Approximate values: calculated results with some random noise added.

For reference, the approximate HSE06 hybrid DFT transition level above valence band (+2/+1) for a defect pair of a lanthanum-on-aluminum substitution and an oxygen-site vacancy in sapphire (Al2O3) is 4.51 eV.
System: a defect pair of a hafnium-on-aluminum substitution and a magnesium-on-aluminum substitution in theta-Al2O3 (C2/m); functional: approximate HSE06 hybrid DFT; binding energy (positive if they attract) (Fermi level at the valence band's top): about 0.2 eV.
For the energy relative to the main interface site (in place of Ga, in the second atomic layer of GaAs) of substitutional Ge on the Al or Ga site at the AlAs/GaAs(001) heterointerface (1.56×10¹⁴ cm⁻²), approximate HSE06 hybrid DFT yields about 0.02 eV.
For a sulfur-on-oxygen substitution in m-HfO2 (remark: S_O(+8) may not be converged; the host may rearrange around S_O(+6); S_O(+6) may not be converged), we find the approximate HSE06 hybrid DFT transition level below conduction band (+8/+6) to be 4.71 eV.
Based on approximate r2SCAN meta-GGA, the energy relative to the main interface site (in place of Ge, in the first atomic layer of Si0.25Ge0.75) for Se substituting for Ge or Si at the interface of Ge grown on Si0.25Ge0.75(001) (1.59×10¹⁴ cm⁻²) (remark: the alloy is an ordered stand-in) is estimated at about 0.1 eV.
The shift of the electron barrier that approximate HSE06+SOC assigns to the Ga impurity occupying the Si site with 1 Ti, 1 Ge and 3 Si neighbours at the interface between Si0.5Ge0.5 and amorphous Ti0.50(Si,Ge)0.50 (plane 1, site 2, wide sample 9) is about 0.00 eV.
Question: For N on O's site next to Ta on Zr's site in monoclinic ZrO2 (P21/c), what is the binding energy (positive if they attract) (N_O(+2) + Ta_Zr(+1) → N_O–Ta_Zr(+3)) in approximate HSE06 hybrid DFT? Answer: about -0.04 eV.
In the case of the AlGaN2 (0001)–LuSi interface (remark: this method failed its lab check), the electron barrier from approximate r2SCAN with HSE06 band edges is 1.19 eV.
For a defect pair of a scandium-on-gallium substitution and the nitrogen self-interstitial in GaN, the approximate HSE06 hybrid DFT binding energy (positive if they attract) (between neutral defects) is about 1.3 eV.
For the interface between In0.5Ga0.5P and the GaAs(001) substrate, the conduction band offset (In0.5Ga0.5P less GaAs) at the approximate r2SCAN meta-GGA level of theory is 0.3 eV.
With exchange and correlation described by approximate HSE06 hybrid DFT, the transition level above valence band (+1/0) for a defect pair of an aluminum-on-lanthanum substitution and an aluminum-on-lanthanum substitution in A-La2O3 is 0.79 eV.
Checked the approximate r2SCAN meta-GGA upper bound on the migration barrier (in all three dimensions) for B_i diffusion in GaN (charge state +3) and got 2.31 eV.
We consider a defect pair of a sodium-on-copper substitution and a copper-site vacancy in cuprite (Cu2O) (remark: the host may rearrange around v_Cu(0)), for which the approximate HSE06 hybrid DFT binding energy (positive if they attract) (Fermi level at the valence band's top) is about 1.14 eV.
Entry for F_i diffusion in ordered crystalline InGaZnO4 (charge state -1): approximate r2SCAN meta-GGA upper bound on the migration barrier (within the (0 0 1) plane) = about 1.02 eV.
The binding energy (positive if they attract) (Sc_Zr(0) + H_i(+1) → Sc_Zr–H_i(+1)) for a defect pair of a scandium-on-zirconium substitution and a hydrogen interstitial defect in monoclinic ZrO2, according to approximate PBE0, is 0.2 eV.
Evaluating the migration barrier (along [0 0 1]) for Fe_i diffusion in rutile SnO2 (charge state +2, unpaired electrons: 4) (remark: In r2SCAN, at the highest saddle, a mostly filled level lies 0.29 eV above the host's conduction edge, so with that method's gap the defect may not hold this charge there) with approximate HSE06 hybrid DFT gives 0.43 eV.
Density functional theory with approximate r2SCAN meta-GGA puts the segregation energy (from the interior of GaAs) for Al in place of Ga or In at the interface of In0.5Ga0.5P on GaAs(001) (1.56×10¹⁴ per cm²) at -0.10 eV.
Next is Cmmm BiTi8O7 (010) on a P-6m2 ZrTe (10-10) substrate, where approximate r2SCAN+rVV10 puts the work of separation at about 0.32 J/m².
